Crystal & Space group & Case & Functional & Result \\
\hline
NiIn3 & Pbcn & - & ML-r²SCAN & net magnetization 0.000 Bohr magnetons per atom \\
Ag15Nb2V3Br20 & P-42m & - & ML-r2SCAN+rVV10 & 11 component of the elastic stiffness tensor in Voigt notation 35 GPa \\
Lu6MnTe2O14 & P21 & (100) surface & ML-r2SCAN+rVV10 & predicted surface gap 1.72 eV \\
cubic Al$_{2}$Li$_{3}$K$_{3}$F$_{12}$ & Ia$\bar{3}$d & - & ML-r2SCAN shifted to the HSE06 gap & long-wavelength limit of the optical refractive index n$_{∞}$ 1.370 \\
orthorhombic Sr$_{2}$SbF & Cmce & - & ML-r2SCAN shifted to the HSE06 gap & direct optical absorption coefficient α at λ = 589 nm 6.5 per μm \\
triclinic Bi$_{2}$O$_{2}$Se$_{3}$ & P$\bar{1}$ & - & ML-r2SCAN+rVV10 shifted to the HSE06 gap & birefringence Δn at 589 nm 1.24 \\
hexagonal Ni$_{3}$Nb$_{7}$B$_{8}$ & P6/mmm & - & ML-r²SCAN & Poisson ratio 0.218 \\
orthorhombic Zn$_{2}$Au$_{3}$La & Cmcm & - & ML-r²SCAN & imaginary part of the dielectric constant at a wavelength of 633 nm 18.0 \\
tetragonal PdIn$_{3}$Sr$_{8}$O$_{16}$ & P4$_{2}$/nnm & - & ML-r²SCAN & electronic density of states at the Fermi level N(E$_{F}$) 0.326 per eV per atom \\
hexagonal CdCr$_{3}$N$_{2}$ & P6$_{3}$/mmc & - & ML-r²SCAN & N(E$_{F}$) 0.311 per eV per atom \\
tetragonal CuAgPO$_{4}$ & I$\bar{4}$ & - & ML-r2SCAN+U & energy gain of the FM state over the most stable alternative spin configuration -5 meV per magnetic atom \\
cubic ScZr$_{10}$BN$_{12}$ & Im$\bar{3}$m & - & ML-r²SCAN & real part of the dielectric function at 633 nm -8.5 \\